These calculated values have been blurred a little, so none is exact

We ran approximate HSE06 on N on O's site next to Ta on Hf's site in HfO2 (Pca21) (remark: some electrons of N_O–Ta_Hf(-4) may be the host's own; some electrons of N_O–Ta_Hf(-5) may be the host's own; N_O–Ta_Hf(-5) may not be converged) and found that its (4-/5-) CTL above the VBM is 5.96 eV.

We ran approximate HSE06 on the (As_Si–O_i) defect complex in 4H-SiC and found that its binding energy of the complex for (As_Si–O_i)^• from As_Si^• + O_i^× (> 0 is attractive) is 0.44 eV.

We ran approximate HSE06 on the (Ga_Hf–W_Hf) defect complex in ordered Hf0.5Zr0.5O2 (No. 7) (ordered alloy) (remark: a level of Ga_Hf–W_Hf may be missing) and found that its binding energy of the complex for (Ga_Hf–W_Hf)′ from Ga_Hf′ + W_Hf^× (> 0 is attractive) is -0.12 eV.

We ran approximate HSE06 on the (Hf_Al–N_O) defect complex in θ-Al2O3 and found that its binding energy of the complex for Fermi energy at mid-gap (> 0 is attractive) is 1.16 eV.

When the (N_O–Zn_Ga) defect complex in InGaZnO4 (No. 10) (ordered alloy) is calculated with approximate HSE06, the (-/2-) CTL above the VBM is 2.97 eV.

When N on Ge's site next to a vacancy of Ge in diamond-cubic Ge (Fd-3m) is calculated with approximate HSE06, the (2-/3-) CTL below the CBM is 0.44 eV.

When the (Fe_Ga–Li_Ga) defect complex in wurtzite GaN (No. 186) is calculated with approximate HSE06, the (+/0) CTL above the VBM is 0.08 eV.

When Sr on Zr's site next to Ta on Zr's site in monoclinic ZrO2 (P21/c) is calculated with approximate HSE06 (remark: the host may rearrange around Sr_Zr–Ta_Zr(+1)), the (+/-) CTL above the VBM is 1.22 eV.

We ran approximate HSE06 on B on Si's site next to Ge on Si's site in α-quartz SiO2 (P3221) and found that its binding energy of the complex for (B_Si–Ge_Si)^× from B_Si^× + Ge_Si^× (> 0 is attractive) is 0.44 eV.

We ran approximate HSE06 on the (Ta_Sn–V_Sn) defect complex in rutile SnO2 (No. 136) (remark: the host may rearrange around Ta_Sn–v_Sn(0); Ta_Sn–v_Sn can rearrange into a lower defect; the host may rearrange around v_Sn(-1); v_Sn can rearrange into a lower defect) and found that its binding energy of the complex for (Ta_Sn–V_Sn)^× from Ta_Sn^• + V_Sn′ (> 0 is attractive) is 2.52 eV.

We ran approximate HSE06 on the (B_Al–Hf_Al) defect complex in wurtzite AlN and found that its (2+/+) CTL above the VBM is 0.82 eV.